Calculated results with some random noise added

At the approximate hybrid DFT (HSE06) level, an oxygen vacancy defect next to an aluminum atom occupying a hafnium lattice site in polar orthorhombic HfO2 in Pca2_1 shows an E_CBM - E(+2/+1) of 5.41 eV. According to approximate hybrid DFT (HSE06), a native oxygen interstitial next to an aluminum atom occupying a gallium lattice site in InGaZnO4 in P2/m (long-range-ordered alloy) has an E_CBM - E(+2/+1) of 2.81 eV. According to approximate hybrid DFT (HSE06), a gallium atom occupying an aluminum lattice site next to a calcium atom occupying an aluminum lattice site in wurtzite AlN in P6_3mc has an E_CBM - E(0/-1) of 4.25 eV. According to approximate hybrid DFT (HSE06), Ga on Zr's site next to Hf on Zr's site in monoclinic ZrO2 in P21/c (remark: the host may rearrange around Ga_Zr–Hf_Zr(+1); the host may rearrange around Ga_Zr–Hf_Zr(+2)) has an E_CBM - E(+2/+1) of 4.96 eV.